# Predictions of a model fitted to DFT for real and hypothetical materials (not simulated directly)

We ran ML-r2SCAN on Pt2Ga3 on Ga2AsP(001) and found that its interfacial energy per unit area (γ_int) is 0.9 J/m^2. We ran ML-r2SCAN+rVV10 with HSE06 band edges on a Ga(010)/olivine-structured Mg2SiO4(100) stack and found that its electron injection barrier is 3.2 eV. When Mg6Se7 [P-3m1] is calculated with ML-r2SCAN+rVV10, the bulk modulus is 61 GPa. We ran ML-HSE06 on melt-quenched amorphous germanium-antimony-sulfur (36 at.% Ge, 54 at.% Sb and 10 at.% S) (remark: a learned potential made the glass) and found that its predicted band gap excluding tail states is 1.3 eV. When the Y impurity in Al at T = 900 K is calculated with ML-r2SCAN, the free energy of grain boundary segregation is -0.9 eV. We ran ML-r2SCAN on melt-quenched amorphous Mg/Sc-doped SiO2 (8 cation % Mg and 8 cation % Sc) (remark: a learned potential made the glass) and found that its energy of formation per atom is -3.0 eV/atom. We ran ML-r2SCAN+rVV10 on Fddd TiSi2(111) on P6/mmm YSi2(10-10), fit 2 (remark: this method failed a lab check) and found that its work of separation W_sep is 1.9 J/m^2. We ran ML-r2SCAN+rVV10 on Sn6TlRb3O14 [Pnma] and found that its formation enthalpy is -1.8 eV/atom. We ran ML-r2SCAN on CaBiO2At [I4mm] and found that its isotopically pure average lattice thermal conductivity at room temperature (r2SCAN, BTE) is 2.4 W/m-K. When Ti2Th3CaB8N5 [R-3m] is calculated with ML-r2SCAN, the formation enthalpy is -1.3 eV/atom. We ran ML-HSE06 on melt-quenched amorphous Mg-Y-Sr-O (cation ratio Mg:Y:Sr = 61:29:10) (remark: a learned potential made the glass) and found that its predicted bandgap with tail states is 4.5 eV. When Se migration by the interstitial mechanism in MoSb2Se [P21/c] (path: the easiest) is calculated with ML-r2SCAN on a learned potential's paths, the migration barrier Em is 0.6 eV. We ran ML-r2SCAN with HSE06's shift on melt-quenched amorphous Ga-Nb-O (cation ratio Ga:Nb = 53:47) (remark: a learned potential made the glass; this method failed a lab check) and found that its predicted optical band gap (Tauc) is 4.4 eV. When YbYO3 [Pnma] is calculated with ML-r2SCAN+U, the predicted electronic band gap is 1.8 eV. When Ba2NiP2 [C2/m] is calculated with ML-r2SCAN+rVV10, the predicted electronic band gap is 0.0 eV. We ran ML-r2SCAN+rVV10 on I4/m Zr5Te4(100) on Fm-3m CaF2(111) (remark: this method failed a lab check) and found that its work of separation W_sep is 0.3 J/m^2. We ran ML-r2SCAN on Sn2GaRh5 [Cmmm] and found that its predicted electronic band gap is 0.0 eV. We ran ML-r2SCAN+U on FeScNO5 [Pnnm] (remark: without LO-TO splitting) and found that its ω_max(Γ) is 1277 cm⁻¹. We ran ML-r2SCAN on amorphous SiO2/HfO2 with a mixed-oxide dipole layer (50% Nb, 50% Ga) (remark: a learned potential made the glass; this method failed a lab check; the HfO2 is largely crystalline) and found that its threshold-voltage change (ΔVTH) is 0.00 V. We ran ML-r2SCAN on the (201) surface of Th3Al2Sn4 [C2] and found that its workfunction is 3.8 eV. We ran ML-r2SCAN on a crystalline NbY/HfO2 gate stack (remark: a learned potential made the glass) and found that its rigid work of separation is 3.9 J/m^2. When a neutral Cs vacancy in Pd2CsSe2 [C2/m] (Cs-rich regime) is calculated with ML-r2SCAN+rVV10, the E_form is 3.2 eV. We ran ML-r2SCAN on Rh3NbHf4 [Pmmm] and found that its bulk modulus is 176 GPa. We ran ML-r2SCAN with HSE06 band edges on Li on the Mg site in MoMg3N4 [Pmn21] (remark: further charges may be stable) and found that its (0/−) acceptor level above the valence band is 0.7 eV. When a dilute Ni impurity in bcc Co is calculated with ML-r2SCAN, the E_sol relative to the pure solute element is 0.1 eV. We ran ML-HSE06 on a learned potential's paths on Se hopping between interstitial positions in ordered Cd0.2Mg0.8Se [I-4m2] (path: the easiest) and found that its migration barrier Em is 0.4 eV. When CuTi9As3C6 [P3m1] is calculated with ML-r2SCAN, the formation enthalpy is -0.9 eV/atom. We ran ML-r2SCAN on YV2Sb3O14 [I41/a] and found that its hole effective mass mp* is 9 mₑ. When a (10-1)-oriented surface of La2Zn3O6 [C2/m] is calculated with ML-r2SCAN, the ionisation energy is 5.2 eV. When a (100)-oriented surface of C5H3BrAgNS [P21/c] (from the bulk band edges) is calculated with ML-r2SCAN+rVV10, the ionisation energy is 5.4 eV. When melt-quenched amorphous Al14.7Hf13.9La11.2O46.9N13.2 is calculated with ML-r2SCAN+rVV10 (remark: a learned potential made the glass), the Young's modulus (Y) is 119 GPa. We ran ML-r2SCAN+U on BeZn2Co6O12 [R-3] and found that its formation enthalpy is -1.5 eV/atom.